compound; symmetry; system; functional; remark; result
LiCoTiO4; P21/m; -; ML-DFT-r2SCAN; -; incompressibility 127 GPa
amorphous Al81Sc19 oxynitride with 23% N; -; -; ML-DFT-HSE06; a learned potential made the glass; estimated band gap including tail states 4.17 eV
RuSe2; Pa-3; (100) surface; ML-r²SCAN+rVV10; -; valence band maximum below the vacuum level 5.17 eV
Gd2Mg4Ta2Nb2O17; P-1; -; ML-DFT-HSE06; -; CBM effective mass 3.3 m₀